I41md NbP(001) on I-42m Cu2HgSiTe4(001)
functional: ML-r2SCAN+rVV10
remark: this method failed a lab check
ideal work of separation (W_sep): 2.56 J m⁻²

cubic Pd13Te3(110)/fcc Cu(111) interface
functional: ML-r2SCAN+rVV10
remark: this method failed a lab check
ideal work of separation (W_sep): 2.94 J m⁻²

Pm-3n Nb3Te(100) on I41/amd Sn(110)
functional: ML-r2SCAN+rVV10
remark: this method failed a lab check
ideal work of separation (W_sep): 2.53 J m⁻²

rhombohedral PdCoO2(01-15)/cubic ZnS(110) interface
functional: ML-r2SCAN+rVV10
remark: this method failed a lab check
ideal work of separation (W_sep): 1.22 J m⁻²

rhombohedral Sr2NBr(10-11)/L12 VIr3(111) interface
functional: ML-r2SCAN+rVV10
remark: this method failed a lab check
ideal work of separation (W_sep): 1.22 J m⁻²

orthorhombic Nb3B4(001)/monoclinic B4C(010) interface
functional: ML-r2SCAN+rVV10
remark: this method failed a lab check
ideal work of separation (W_sep): 4.71 J m⁻²

monoclinic Ta2O5(100)/tetragonal Y2BiO2(103) interface
functional: ML-r2SCAN+rVV10
remark: this method failed a lab check
ideal work of separation (W_sep): 1.44 J m⁻²

fcc Pt(111)/monoclinic LaTaO4(100) interface, fit 3
functional: ML-r2SCAN+rVV10
remark: this method failed a lab check
ideal work of separation (W_sep): 1.14 J m⁻²

Immm Sr2PdO3(001) on P63/mmc PtSn(10-10)
functional: ML-r2SCAN+rVV10
remark: this method failed a lab check
ideal work of separation (W_sep): 0.87 J m⁻²

orthorhombic YSi(010)/rock-salt MgO(100) interface
functional: ML-r2SCAN+rVV10
remark: this method failed a lab check
ideal work of separation (W_sep): 0.64 J m⁻²

cubic InAs(110)/wolframite InNbO4(010) interface
functional: ML-r2SCAN+rVV10
remark: this method failed a lab check
ideal work of separation (W_sep): 0.64 J m⁻²

cubic C(100)/cubic CaO(100) interface
functional: ML-r2SCAN+rVV10
remark: this method failed a lab check
ideal work of separation (W_sep): 0.79 J m⁻²

cubic CdS(100)/cubic SnF3(100) interface
functional: ML-r2SCAN+rVV10
remark: this method failed a lab check
ideal work of separation (W_sep): 0.58 J m⁻²

Ia-3 Y2O3(110) on P-3m1 Pr2O2S(0001)
functional: ML-r2SCAN+rVV10
remark: this method failed a lab check
ideal work of separation (W_sep): 1.46 J m⁻²

I4/mmm Sr2ZnN2(001) on Fd-3m Ge(110)
functional: ML-r2SCAN+rVV10
remark: this method failed a lab check
ideal work of separation (W_sep): 0.85 J m⁻²

η′-Cu6Sn5(001)/trigonal CaMg2Sb2(10-11) interface
functional: ML-r2SCAN+rVV10
remark: this method failed a lab check
ideal work of separation (W_sep): 0.94 J m⁻²

trigonal MgCl2(0001)/monoclinic Ba2Bi2O5(100) interface
functional: ML-r2SCAN+rVV10
remark: this method failed a lab check
ideal work of separation (W_sep): 0.18 J m⁻²

CsCl-type NdZn(111)/trigonal Te(10-10) interface
functional: ML-r2SCAN+rVV10
remark: this method failed a lab check
ideal work of separation (W_sep): 2.81 J m⁻²

rhombohedral NaTmS2(0001)/orthorhombic W2C(010) interface
functional: ML-r2SCAN+rVV10
remark: this method failed a lab check
ideal work of separation (W_sep): 1.05 J m⁻²

δ-NbN(100)/tetragonal Ca4Sb2O(001) interface
functional: ML-r2SCAN+rVV10
remark: this method failed a lab check
ideal work of separation (W_sep): 0.90 J m⁻²

cubic AlP(100)/cubic CdF2(110) interface
functional: ML-r2SCAN+rVV10
remark: this method failed a lab check
ideal work of separation (W_sep): 2.06 J m⁻²

hexagonal MoN(11-20)/defect chalcopyrite ZnAl2Te4(001) interface, fit 2
functional: ML-r2SCAN+rVV10
remark: this method failed a lab check
ideal work of separation (W_sep): 1.68 J m⁻²

I41md NbAs(001) on F-43m CdSe(110)
functional: ML-r2SCAN+rVV10
remark: this method failed a lab check
ideal work of separation (W_sep): 2.25 J m⁻²

fcc Al(100)/skutterudite CoSb3(110) interface
functional: ML-r2SCAN+rVV10
remark: this method failed a lab check
ideal work of separation (W_sep): 1.82 J m⁻²